# Values estimated by a neural network for possibly hypothetical materials

Calculations on the (1-10) surface of Bi16Sc15NbO48 (space group P1) with ML-r²SCAN yield an ionization energy of 3.46 eV.
With ML-r²SCAN, we obtain for the WH2 (01-12) surface (space group R-3m, rhombohedral) a surface energy of 0.80 J/m2.
Calculations on Co21Mo2Ru14Rh3 (space group Immm, orthorhombic) with ML-r²SCAN yield a plasma frequency of 3.30 eV.
Calculations on the interchange of one Ge atom and one Si atom in GaGeSi2N5 (space group P2_1/m, monoclinic) (charge: 0) with ML-r²SCAN yield an energy to exchange two nearby atoms of -0.08 eV.
Calculations on a chlorine-for-oxygen substitution (Cl_O) in C10H6S2O4 (space group P-1, triclinic) with ML-r²SCAN+rVV10 with HSE06 band edges (remark: further charges may be stable) yield a transition level above valence band (0/-1) of 2.62 eV.
With ML-r²SCAN+rVV10, we obtain for the Sr6RhPt (11-21) surface (space group P6/mmm, hexagonal) a work function of 2.61 eV.
Calculations on Na-doped Ir at 400 K with ML-r²SCAN yield a free energy of segregation to grain boundaries of -1.01 eV.
Calculations on Mg6Cr6CdGaHg2S19 (space group P-1, triclinic) with ML-r²SCAN yield a static dielectric constant of 12.2.
Calculations on the Ba3Cu2Fe2O5Se2 (001) surface (space group I4/mmm, tetragonal) (from the bulk band edges) with ML-HSE yield an ionization energy of 5.21 eV.
Calculations on non-crystalline (SnO2)0.593(ZrO2)0.18(ZnO)0.169(Ga2O3)0.058 with ML-r²SCAN (remark: a learned potential made the glass) yield a static dielectric constant of 15.5.
With ML-r²SCAN, we obtain for Ti and Pu on each other's sites in PuTi7C8 (space group Fm-3m) (charge: 0) an energy to exchange two nearby atoms of 0.23 eV.
With ML-r²SCAN, we obtain for Ta3V3B4 (space group Amm2, orthorhombic) a plasma frequency of 4.07 eV.
Calculations on the strontium gallium sulfide (010) surface (space group Cccm, orthorhombic) (from the bulk band edges) with ML-HSE yield an ionization energy of 5.01 eV.
With ML-r²SCAN, we obtain for K6ZnAg3I11 (space group Pbcm, orthorhombic) an electronic permittivity by r2SCAN of 3.52.
Calculations on the c-BN(001)/V2C interface with ML-r²SCAN with HSE06 band edges (remark: this method failed a lab check) yield an electron barrier of 3.04 eV.
With ML-r²SCAN, we obtain for an amorphous SiO2/HfO2 stack with an oxide layer whose cations are 75% terbium and 25% niobium (remark: a learned potential made the glass; this method failed a lab check; the HfO2 is largely crystalline) a threshold shift of -0.285 V.
With ML-r²SCAN with hybrid band edges, we obtain for a-Y0.8Ta0.2O1.7/ML MoTe2 (remark: a learned potential made the glass; this method failed a lab check) an electron barrier of 2.59 eV.
Calculations on P-3m1 CaZn2P2(10-11) on Ibam Na3AgO2(110) with ML-r²SCAN+rVV10 with HSE06 band edges yield a valence offset (film less substrate) of 1.25 eV.
Calculations on the SrCu2Se2 (01-11) surface (space group P-3m1, trigonal) with ML-r²SCAN yield an ionization energy of 3.77 eV.
With ML-r²SCAN+D3, we obtain for non-crystalline Al19As12Te69 (remark: a learned potential made the glass) a predicted gap without tail states of 1.08 eV.
Calculations on Ba4Mg5Ta8Se9S12 (space group Cmcm) with ML-HSE yield a predicted band gap of 0.91 eV.
Calculations on Ba2SrB2S6 (space group C2/m, monoclinic) with ML-r²SCAN yield a hole mass of 0.89 m_e.
Calculations on a nitrogen-for-arsenic substitution (N_As) in K3Ag3As2 (space group R-3m, rhombohedral) with ML-r²SCAN+rVV10 with HSE06 band edges (remark: further charges may be stable) yield a transition level above valence band (+1/0) of 0.15 eV.
Calculations on the InGaAs2(001)/NiSb2 interface with ML-r²SCAN yield an interface energy of 0.81 J/m².
Calculations on the Cmcm ZrSi(111)/Fm-3m Na2S(111) interface with ML-r²SCAN+rVV10 (remark: this method failed a lab check) yield a work of separation of 0.52 J/m².
Calculations on Ra8Co3As8WO32 (space group P-1) (at 300 K) with ML-r²SCAN+U yield an isotopically pure lattice thermal conductivity of 0.98 W/(m K).
With ML-r²SCAN, we obtain for amorphous Fe50B39Li4P7 (remark: a learned potential made the glass; the modulus is about 15% above a fully relaxed glass's) a Young's modulus of 204 GPa.
Calculations on CsCdInF6 (space group P-1, triclinic) with ML-r²SCAN yield a hole mass of 8.4 m_e.
Calculations on Pnma ZrPtGe(001) on Imma SiB3(110) with ML-r²SCAN+rVV10 (remark: this method failed a lab check) yield a work of separation of 2.97 J/m².
With ML-r²SCAN, we obtain for ordered LaTaSi0.5Sn0.5MoN (space group P4/nmm, tetragonal) a predicted band gap of 0.00 eV.
Calculations on Fe3Ce7B2 (space group F222) with ML-r²SCAN yield a shear modulus of 20.7 GPa.
Calculations on Y5Ga2Ge (space group I4/mcm) with ML-r²SCAN yield a phonon-limited resistivity at 300 K of 143 μΩ cm.